ML estimates for possibly hypothetical materials (not first-principles results).

We ran ML-DFT-r2SCAN on SrPd$_2$Ni [R-3m] and found that its interband contribution to ε$_2$ at 1.25 eV is 28.4.

We ran ML-DFT-r2SCAN on Y2NiRhAl4 [Amm2] and found that its interband contribution to ε$_2$ at 1.25 eV is 23.4.

When Mg$_2$PdSn$_2$ [C2/m] is calculated with ML-DFT-r2SCAN, the interband contribution to ε$_2$ at 1.25 eV is 22.4.

We ran ML-DFT-r2SCAN on Ti$_2$Ni$_2$SnSb [I-42d] and found that its interband contribution to ε$_2$ at 1.25 eV is 4.32.